# Neural-network predictions for materials that may not exist (not simulated directly)

- monoclinic Ca2HfZrSe6 [P2_1/c, #14]: ML-HSE06 total (electronic + ionic) dielectric constant 33.3
- orthorhombic titania (TiO2) [Pbcn, #60], Te substitutional on Ti, in the growth that favours it most: ML-r²SCAN with HSE06 band edges (remark: further charges may be stable) energy of defect formation with the Fermi level at the gap centre 1.50 eV
- 72.4HfO2-19.5SiO2-4.9Sc2O3-3.2Al2O3 glass (mol%): ML-r²SCAN+rVV10 (remark: a learned potential made the glass) ρ 7.43 g/cm3
- monoclinic Ba6Sc2Sb2Te2Se3O3 [P2_1/m, #11]: ML-r²SCAN+rVV10 bulk modulus 43.2 GPa
- rhombohedral MgB9N [R-3m, #166], P substitutional on N: ML-HSE06 (remark: further charges may be stable) (1+/0) CTL above the VBM 0.21 eV
- monolayer antimonene on Hf(10-10): ML-r²SCAN+rVV10 ideal work of separation (unrelaxed) 4.50 J/m^2
- tetragonal K3Hg2I3O8 [P4/ncc, #130]: ML-r2SCAN (remark: without LO-TO splitting) ω_max(Γ) 728 cm^-1
- orthorhombic K7O2I3(021) slab [Cmmm, #65]: ML-r²SCAN+rVV10 surface formation energy 0.29 J/m^2
- LiBi3S5 [C2/m]: ML-HSE06 estimated bandgap energy 1.62 eV
- monoclinic Rb2PuS3 [C2/m, #12]: ML-r²SCAN+rVV10 hole effective mass mh* 3.3 m₀
- Si57Te43 glass: ML-r²SCAN+rVV10 (remark: a learned potential made the glass) ρ 3.92 g/cm3
- 87.1SiO2-7.5Sc2O3-5.4TiO2 glass (mol%): an ML model of a learned potential ρ 2.32 g/cm3
- sodium(100) on a TiPtGe(100) substrate: ML-r²SCAN+rVV10 (remark: this method failed a lab check) interface separation energy 1.34 J/m^2
- monoclinic K16Hg7SnI8F24 [Cm, #8]: ML-HSEsol estimated bandgap energy 2.61 eV
- 38SnO2-36GeO2-20WO3-6TiO2 glass (mol%): ML-r²SCAN+rVV10 (remark: a learned potential made the glass) ρ 5.33 g/cm3
- cubic MgCo2Ge [Fm-3m, #225]: ML-r2SCAN ρ(300 K) 7.6 μΩ-cm
- TaPd6Cu [P-42m], (001) surface: ML-r2SCAN work function 4.68 eV
- cubic RuZn [P2_13, #198], Na substitutional on Zn: ML-HSE06 (remark: further charges may be stable) (0/1-) CTL above the VBM 0.10 eV
- silver(111) on a polonium dioxide (111) substrate: ML-r²SCAN+rVV10 (remark: this method failed a lab check) interface separation energy 0.79 J/m^2
- rhombohedral Li2RuNbO6(20-25) slab [R3, #146], from the bulk band edges: ML-HSE06 ionization potential (IP) 7.65 eV
- Sr3Pt2Zn3 [Cmcm], (041) surface: ML-r2SCAN surface formation energy 0.62 J/m^2
- monoclinic magnesium pyrovanadate (Mg2V2O7) [P2_1/c, #14], Si substitutional on vanadium: ML-r²SCAN with HSE06 band edges (remark: further charges may be stable) (0/1-) CTL above the VBM 1.85 eV
- Sr2PbO4-type manganese orthogermanate: ML-HSE06 ε_inf 4.12
- C33H20 [I-4], (112) surface, from the bulk band edges: ML-HSE06 ionization potential (IP) 5.72 eV
- 71.1TeO2-20.5Ta2O5-8.4SiO2 glass (mol%): ML-r²SCAN+rVV10 (remark: a learned potential made the glass) per-atom formation energy -1.94 eV atom⁻¹
- monoclinic europium thiosilicate (Eu2SiS4) [P2_1/m, #11], vacancy-mediated Si self-diffusion, ion charge: 2, path: the easiest: ML-HSE06 on a learned potential's paths migration energy 1.33 eV
- tetragonal Na6(SeO5)(SeO4) [P4_12_12, #92]: ML-r2SCAN average electron effective mass 0.56 m₀
- tetragonal YCuOTe(102) slab [P4/nmm, #129], from the bulk band edges: ML-HSE06 ionization potential (IP) 4.53 eV
- Hf16Se49Te35 glass: ML-r²SCAN+rVV10 (remark: a learned potential made the glass) per-atom formation energy -0.43 eV atom⁻¹
- MgBe3Te4 [Pmn21], Co on Be's site: an ML model of the study of a defect (r²SCAN, against HSE06's band edges, with one trapped carrier's self-interaction removed) (remark: further charges may be stable) mid-gap defect formation energy in the most favourable chemical-potential limit 0.40 eV
- triclinic WSb2O6 [P1, #1]: ML-r2SCAN estimated bandgap energy 1.93 eV
- trigonal CdHgZnF6 [P-31c, #163]: ML-r2SCAN estimated bandgap energy 2.51 eV